* melt-quenched amorphous tantalum-tellurium-selenium (49 at.% Ta, 6 at.% Te and 45 at.% Se): ML-r2SCAN with HSE06's shift (remark: a learned potential made the glass; this method failed a lab check) predicted Tauc gap 2.19 eV
* Hg1 I1 O6 Sc1 in P312, trigonal, (11-22) surface plane, from the bulk band edges: ML-DFT (r2SCAN) ionization potential 7.33 eV
* monolayer α-In2Se3 (tetrahedral In down) supported on TiC (100): ML-r2SCAN+rVV10 with HSE06 band edges (remark: this method failed a lab check) electron barrier 0.55 eV
* Li1 N3 Si2 in Imm2, orthorhombic, Li–Si antisite pair, charge: 0: ML-DFT (r2SCAN) energy to exchange two nearby atoms 3.27 eV
* CuCd2AlSe4 in I-42m, Cu on Cd's site, in the growth that favours it most: ML-r2SCAN with HSE06 band edges (remark: further charges may be stable) formation energy with Fermi level in mid gap 0.23 eV
* melt-quenched amorphous tungsten-silicon-arsenic-selenium (25 at.% W, 28 at.% Si, 23 at.% As and 24 at.% Se): ML-r2SCAN+rVV10 (remark: a learned potential made the glass) density 6.81 g/cm³
* HfSc3WN3 in Pm-3m: ML-DFT (r2SCAN) plasma frequency 4.33 eV
* P-3m1 Sb2Te(0001) on I41/a CaZnF4(101): ML-r2SCAN+rVV10 (remark: this method failed a lab check) work of separation 0.34 J/m²
* Ni1 O6 Sn1 Zr1 in Pna2_1, orthorhombic: ML-r2SCAN+U hole mass 4.0 m_e
* amorphous Sr44Y34Si22 oxide: ML-DFT (r2SCAN) (remark: a learned potential made the glass) formation energy -3.34 eV/atom
* Co (0001) (P6_3/mmc)/Mg2Si (111) (Fm-3m) Schottky contact: ML-r2SCAN+rVV10 with HSE06 band edges (remark: this method failed a lab check) electron barrier -0.10 eV
* Ag6 B3 Ho1 O9 in P2_1/c, monoclinic, oxygen vacancy (V_O): ML-hybrid DFT (HSE06) (remark: further charges may be stable; 4f levels left out) transition level above valence band (+1/0) 1.17 eV